Estimates, from a fitted model

Columns: ML-estimated formation enthalpy [eV per atom]; ML-estimated melting point T_m [K]
monoclinic rubidium metatitanate (C2/m) is -2.65, 1300
iron monoantimonide is -0.08, 1300
Ag₂Fe is 0.20, 1200
LiTi₃TlTe₆S is -0.86, 1100
K₈SnO₆ is -1.60, 1100
GaInSeBr₄ is -1.00, 650
F₂₄La₅Rb₉ is -3.74, 1200
Y₂Sn₁₇ is -0.27, 680